Estimates, from a fitted model

Columns: ML-estimated shear modulus [GPa]; ML-estimated thermal expansion coefficient [10⁻⁶ K⁻¹]
Fe₂Li is 38.3, 20
CsHgP3O9 is 20.8, 13
NH₄NdVO₄·H₂O is 20.9, 16
NaBrF₄ (sodium tetrafluorobromate(III)) is 9.7, 42
CaCdBi is 21.6, 19
Co₀.₇₉₀₄Sc₀.₀₄₁₆Si₂ is 91, 9
GaBMo is 131, 9
Mo₂O₅ (molybdenum(V) oxide) is 29.4, 13
Zr₀.₂Ti₀.₈Re is 78, 7.0
Au₄TlF₁₃ (#82) is 10.1, 21
Hf₀.₉₆Tb₀.₀₄C₀.₉₆₇ is 185, 7.2
Pt₀.₁₅Nb₀.₈₅ (#229) is 73, 7.2
CsMgF3 is 26.6, 26
Bi0.98Ga0.02 is 11.9, 15